Machine-learning estimates, not calculations

formula; functional; remark; work of separation [J/m2]
monoclinic Cu2SnS3(010) covered by cubic LaAlO3(110); estimated r²SCAN+rVV10; -; 1.48
tetragonal ZnSnAs2(110) covered by orthorhombic LaYO3(001); estimated r²SCAN+rVV10; -; 1.13
orthorhombic BaH2(001) covered by orthorhombic W2C(101); estimated r²SCAN+rVV10; this method failed a lab check: work of separation; 2.18
Pm-3n Mo3Si(111) on P6/mmm YSi2(11-20); estimated r²SCAN+rVV10; -; 3.7
P63/mmc Hf2S(10-10) on F-43m ZnSe(110); estimated r²SCAN+rVV10; this method failed a lab check: work of separation; 1.03
hexagonal AlN(10-10) covered by cubic OsSi(100); estimated r²SCAN+rVV10; -; 2.57
P63/mmc Mo2GaC(0001) on Pm-3m Ti3AlC(111); estimated r²SCAN+rVV10; -; 6.11
Pm-3m TaIr3(111) on Cmcm ZrSi(001); estimated r²SCAN+rVV10; -; 4.39
P-62m Pt2Ge(11-21) on Pm-3m YbPd(111); estimated r²SCAN+rVV10; -; 2.95
Al(111) on top of MgGa2O4(001); estimated r²SCAN+rVV10; this method failed a lab check: a work of adhesion's change between two substrates; 0.73
trigonal La2O2Se(0001) covered by orthorhombic VB(010); estimated r²SCAN+rVV10; this method failed a lab check: work of separation; 1.84
tetragonal MnO2(100) covered by monoclinic Bi2Se3O10(11-1); estimated r²SCAN+rVV10; -; 0.76
hexagonal PtSn(10-11) covered by cubic FeCo(110); estimated r²SCAN+rVV10; -; 3.16
Pm-3m Pd3Sn(100) on P63/mmc Dy(10-10); estimated r²SCAN+rVV10; -; 3.92
Cu3Au(111) on top of ThO2(111); estimated r²SCAN+rVV10; this method failed a lab check: a work of adhesion's change between two substrates; 0.87
Ir(001) on Ti2N(101) (anti-rutile structure); estimated r²SCAN+rVV10; this method has passed no lab check, and failed one on pairs that react; 4.6